Neural-network predictions (not first-principles results)

| formula | symmetry | method | ρλ product along the best axis [×10⁻¹⁶ Ω m²] |
|---|---|---|---|
| Sr<sub>6</sub>Ge<sub>2</sub>Ga | #71 | ML-DFT-r2SCAN | 41.2 |
| Ta2MnVCr2 | Amm2 | ML-DFT-r2SCAN | 16.5 |
| Zr-V-Bi compound ZrV<sub>4</sub>Bi<sub>2</sub> | #136 | ML-DFT-r2SCAN | 26.8 |
| molybdenum scandium nitride (Mo<sub>2</sub>ScN) | #194 | ML-DFT-r2SCAN | 12.6 |
| Y<sub>3</sub>Zr<sub>3</sub>AlPd<sub>2</sub>Ru<sub>3</sub> | #99 | ML-DFT-r2SCAN | 20.5 |
| Mg<sub>4</sub>In<sub>3</sub>As<sub>4</sub>Ru<sub>5</sub> | #63 | ML-DFT-r2SCAN | 22.1 |
| barium palladium copper antimonide (Ba<sub>2</sub>Pd<sub>3</sub>CuSb<sub>4</sub>) | #115 | ML-r2SCAN+rVV10 | 15.5 |
| Ca-Au compound Ca<sub>4</sub>Au | #12 | ML-DFT-r2SCAN | 18.8 |
| Sc-Ni-Re compound Sc<sub>4</sub>NiRe<sub>2</sub> | #166 | ML-DFT-r2SCAN | 16.1 |
| Ta-W-Al compound Ta<sub>3</sub>W<sub>2</sub>Al | #123 | ML-DFT-r2SCAN | 14.5 |
| CuMo | Imma | ML-DFT-r2SCAN | 6.60 |
| CuPd8 | I4/mmm | ML-DFT-r2SCAN | 6.51 |
| Zr6InBi | Amm2 | ML-DFT-r2SCAN | 19.5 |
| Ta-Ti-Be-Ni compound Ta<sub>12</sub>Ti<sub>2</sub>BeNi | #166 | ML-DFT-r2SCAN | 12.4 |
| Mg-Pt-In compound Mg<sub>2</sub>Pt<sub>3</sub>In<sub>5</sub> | #72 | ML-DFT-r2SCAN | 17.6 |
| La-Pd-Ga compound La<sub>4</sub>PdGa | #15 | ML-DFT-r2SCAN | 21.7 |
| Sc-Ga-Al compound ScGa<sub>3</sub>Al<sub>2</sub> | #146 | ML-DFT-r2SCAN | 12.5 |
| LaNi2Zn2 | P4/nmm | ML-DFT-r2SCAN | 11.8 |
| MgAl3Zn2Ge6Ru6 | Ibam | ML-DFT-r2SCAN | 26.3 |
| Zn<sub>2</sub>Ni<sub>9</sub>Sn<sub>2</sub>MoPt<sub>6</sub> | #156 | ML-DFT-r2SCAN | 13.6 |
| La-Zr-Os compound La<sub>2</sub>ZrOs | #164 | ML-DFT-r2SCAN | 13.7 |
| Mg<sub>4</sub>SbB<sub>10</sub> | #191 | ML-DFT-r2SCAN | 10.9 |
| Zr-Mo compound ZrMo<sub>7</sub> | #123 | ML-DFT-r2SCAN | 8.4 |
| Mg-Au-Pt compound Mg<sub>3</sub>Au<sub>2</sub>Pt<sub>2</sub> | #65 | ML-DFT-r2SCAN | 10.6 |